Surrogate-model predictions

- 3C-SiC, complex of one Be atom in place of a host C atom and H substituting for C at nearest-neighbour separation: estimated HSE06 E_B (neutral) 1.69 eV
- bixbyite Y2O3, one Te atom in place of a host O atom in the first coordination shell of an extra Na atom between lattice sites: ML-predicted HSE06 energy released by the reaction Te_O(-1) + Na_i(0) → Te_O–Na_i(-1) 0.77 eV
- α-Al2O3 [R-3c], Cl_i-O_i pair: surrogate HSE06 reaction energy gain for Cl_i(0) + O_i(-2) → Cl_i–O_i(-2) 0.85 eV
- o-HfO2 [No. 29], lutetium atom occupying a hafnium lattice site next to interstitial vanadium: ML-estimated hybrid DFT (HSE06) (remark: shallow levels aren't counted) transition level ε(2+/+) measured from the VBM 2.76 eV
- Hf0.5Zr0.5O2 in hafnia's polar orthorhombic form, with Hf and Zr in alternate (001) planes, complex of a W atom occupying a Zr site and Y on the Zr site: estimated HSE06 (remark: shallow levels aren't counted) -2/-4 charge-state transition energy above the VBM 5.16 eV
- m-ZrO2, complex of a H atom at an interstitial site and an extra, interstitial Mn atom: ML-HSE06 binding energy of the pair in charge state +2 0.12 eV
- MgO [Fm-3m], nearest-neighbor pair of substitutional sodium on the magnesium sublattice and hafnium on the magnesium site: ML-estimated HSE06 (remark: shallow levels aren't counted) position of the 0/-1 level above the VBM 6.14 eV
- InGaZnO4 [P2/m], F on O's site next to W on In's site, an ordered alloy: ML-predicted HSE06 binding energy in the neutral charge state -0.35 eV
- HfSiO4 [I41/amd], Cd_Si-Mg_Hf pair: surrogate HSE06 binding energy at E_F = mid-gap -1.34 eV
- beta-Si3N4 [P63/m], Al on Si's site next to interstitial C: estimated HSE06 (remark: shallow levels aren't counted) transition level above valence band (-1/-2) 4.22 eV
- rutile SnO2, Cu on Sn's site next to Ga on Sn's site: estimated HSE06 energy gain upon Cu_Sn(+1) + Ga_Sn(0) → Cu_Sn–Ga_Sn(+1) 0.74 eV
- bixbyite In2O3, C at an O site next to a Be interstitial: estimated HSE06 binding energy when E_F lies at the host's own trapped hole's level -3.1 eV
- diamond-cubic Ge, pair made of a substitutional barium atom and a vanadium interstitial: ML-hybrid DFT (HSE06) binding energy (positive if they attract) (Ba_Ge(-1) + vanadium_i(+1) → Ba_Ge–vanadium_i(0)) 1.34 eV
- β-Ga2O3, Nb_Ga-V_O pair: surrogate HSE06 (remark: shallow levels aren't counted) +2/+1 level, VBM-referenced 2.63 eV
- α-quartz SiO2, interstitial N next to interstitial O: ML-HSE06 binding energy associated with N_i(+1) + O_i(0) → N_i–O_i(+1) 2.35 eV
- silicon, Sc on Si's site next to a vacancy of Si: surrogate HSE06 binding energy (positive if they attract) (between neutral defects) 2.59 eV
- zinc-blende InP, P-on-In substitution adjacent to substitutional Mn on the In site: surrogate HSE06 binding energy with the Fermi level at the conduction band's bottom 0.29 eV
- zinc-blende SiGe [F-43m], complex of the Sr-on-Ge substitution and Ag occupying one Ge site at nearest-neighbour separation, an ordered alloy: ML-estimated HSE06 energy gain upon Ag_Ge(0) + Sr_Ge(0) → Ag_Ge–Sr_Ge(0) 0.93 eV
- w-AlN, P on N's site next to interstitial Li: estimated HSE06 (remark: shallow levels aren't counted) transition level above valence band (+1/-1) 5.3 eV
- wurtzite GaN, extra F atom between lattice sites in the first coordination shell of Cl at a site normally held by N: ML-HSE06 binding energy of the neutral pair 3.61 eV
- litharge-type SnO, K on Sn's site next to interstitial Cr: surrogate HSE06 binding energy (positive if they attract) (Fermi level at mid-gap) 0.82 eV
- rhombohedral LaAlO3, one Sr atom in place of a host La atom directly beside one K atom in place of a host Al atom: surrogate HSE06 binding energy for E_F pinned at mid-gap -0.17 eV
- anatase TiO2 [I41/amd], interstitial Na next to a single Al atom replacing Ti: surrogate HSE06 binding energy (positive if they attract) (Al_Ti(0) + Na_i(+1) → Al_Ti–Na_i(+1)) 0.22 eV
- zinc-blende ZnS, Te on S's site next to interstitial O: ML-HSE06 binding energy for E_F pinned at the valence band's top 0.48 eV